crystal	space group	system	method	defect formation enthalpy ΔH_f [eV]
HfTa4Mn5	P4/mmm	neutral Ta vacancy, Ta-rich	ML-DFT (PBEsol)	3.6
tetragonal LaMg2SnN	P4/mmm	V_N^0 defect, at the N-rich extreme	ML-r2SCAN meta-GGA	2.9
Al4AsP3	Amm2	neutral P vacancy, P-rich	ML-r²SCAN+rVV10	4.5
hexagonal YIr3Be	P63mc	V_Y^0 defect, at the Y-rich extreme	ML-r2SCAN meta-GGA	4.8
tetragonal CaCo2GeAs	I4mm	V_As^0 defect, at the As-rich extreme	ML-r2SCAN meta-GGA	3.3
Cs2Sr4Te5	P-3m1	neutral Sr vacancy, Sr-rich	ML-r²SCAN+rVV10	5.6
hexagonal ZrTa2C3	P63/mmc	V_Ta^0 defect, at the Ta-rich extreme	ML-DFT-LDA	4.8
orthorhombic ZrMnSi2	Pbam	V_Si^0 defect, at the Si-rich extreme	ML-r2SCAN meta-GGA	2.2
monoclinic LaCu2InO5	P21/m	V_O^0 defect, at the O-rich extreme	ML-r2SCAN meta-GGA	2.6
Y4Al3	P6/mmm	neutral Y vacancy, Y-rich	ML-r2SCAN meta-GGA	1.9
tetragonal RhPd3	I4/mmm	V_Rh^0 defect, at the Rh-rich extreme	ML-r2SCAN meta-GGA	1.1
cubic Ir21Ga2B6	Fm-3m	V_Ga^0 defect, at the Ga-rich extreme	ML-r2SCAN meta-GGA	2.2
orthorhombic LaZrO3	Pnma	V_La^0 defect, at the La-rich extreme	ML-r2SCAN meta-GGA	1.8
rhombohedral Zr3Ir4	R-3	V_Ir^0 defect, at the Ir-rich extreme	ML-r2SCAN meta-GGA	1.3
orthorhombic Sr2BN2F	Pnma	V_F^0 defect, at the F-rich extreme	ML-r2SCAN meta-GGA	6.7
tetragonal Li2CdGeSe4	I-42m	V_Li^0 defect, at the Li-rich extreme	ML-r²SCAN+rVV10	3.2
tetragonal LiNiCdSiS4	I-4	V_Ni^0 defect, at the Ni-rich extreme	ML-r2SCAN meta-GGA	1.0
monazite-type NdAsO4	-	V_O^0 defect, at the O-rich extreme	ML-r2SCAN meta-GGA	2.5
cubic Pd7C	P-43m	V_C^0 defect, at the C-rich extreme	ML-r2SCAN meta-GGA	0.1
triclinic C8H21NO3Se	P-1	V_O^0 defect, at the O-rich extreme	ML-r2SCAN meta-GGA	2.4
monoclinic V4Si	C2/c	v_V^0 defect, at the V-rich extreme	ML-r2SCAN meta-GGA	2.2
hexagonal Nb2RhHf	P63/mmc	V_Nb^0 defect, at the Nb-rich extreme	ML-r2SCAN meta-GGA	2.4
rhombohedral Mo6AgZn3P2	R32	V_P^0 defect, at the P-rich extreme	ML-r2SCAN meta-GGA	3.3
Mn2CN	R-3m	neutral N vacancy, N-rich	ML-r2SCAN meta-GGA	0.8
Zn2NiO4	C2/c	neutral O vacancy, O-rich	ML-r2SCAN meta-GGA	1.8
orthorhombic MnGaO3	Ibca	V_O^0 defect, at the O-rich extreme	ML-r2SCAN meta-GGA	4.0
monoclinic Sc2DyYN4	P2/m	V_Dy^0 defect, at the Dy-rich extreme	ML-r2SCAN meta-GGA	8.8
CdZn3Te4	I4/m	neutral Te vacancy, Te-rich	ML-r²SCAN+rVV10	2.8
cubic Sr4IrSn	P4332	V_Sr^0 defect, at the Sr-rich extreme	ML-r2SCAN meta-GGA	1.5
hexagonal VSi2	P6222	v_Si^0 defect, at the Si-rich extreme	ML-r2SCAN meta-GGA	2.2
K2Y2NpS6	C2/m	neutral S vacancy, S-rich	ML-r²SCAN+D4	4.3
orthorhombic LaNiAl2	Cmcm	V_Ni^0 defect, at the Ni-rich extreme	ML-r2SCAN meta-GGA	1.8